Crystal & Functional & Remark & Work of separation W_sep [J/m^2] \\
\hline
Zn(0001) on La-ended La2SiO5(010) (X1 oxyorthosilicate structure) & ML-r2SCAN+rVV10 & this method failed a lab check & 0.67 \\
Os(0001) on CaF2(111) (fluorite structure) & ML-r2SCAN+rVV10 & this method failed a lab check & 0.53 \\
film of AgMg(110) on orthorhombic perovskite-type NaTaO₃(010) & ML-r2SCAN+rVV10 & this method failed a lab check & 0.66 \\
Na(110) on AlF3(11−20) (rhombohedral trifluoride structure) & ML-r2SCAN+rVV10 & this method failed a lab check & 0.48 \\
Hf(0001) on AlF3(01−12) (rhombohedral trifluoride structure) & ML-r2SCAN+rVV10 & this method failed a lab check & 1.25 \\
Sn(100) on Ni2Si(101) (Co2Si structure) & ML-r2SCAN+rVV10 & this method failed a lab check & 2.17 \\
film of Au(001) on scheelite-type SrMoO₄(001) & ML-r2SCAN+rVV10 & this method failed a lab check & 0.52 \\
film of Co(0001) on CrB-type YSi(111) & ML-r2SCAN+rVV10 & this method failed a lab check & 3.01 \\